ML estimates for real and hypothetical materials.

ML-r2SCAN predicts that the (10-10) NiSn₃Hf₅ surface (P6₃/mcm, No. 193) has a work function of 4.40 eV.